Estimates, from a fitted model

# ML-estimated band gap [electronvolts]; ML-estimated static dielectric constant; ML-estimated optical dielectric constant; ML-estimated melting point [kelvin]
Bi0.46Sb1.54Se2.94S0.06: 0.97, 95, 17, 880
EuRbSnS4: 1.57, 10.3, 5.4, 1125
Ga0.0512Al0.5888In0.13B0.23N: 4.36, 10.6, 4.4, 1963
CuHg3(SCl2)2: 1.95, 11.6, 4.9, 694
Na2Mn3(SO3)4: 4.80, 7.8, 2.8, 949
RbInO2: 3.63, 11.1, 3.7, 1717
ZnHg3(OCl2)2: 2.79, 9.5, 3.7, 701
Al0.7In0.3As: 2.02, 11.4, 9, 1487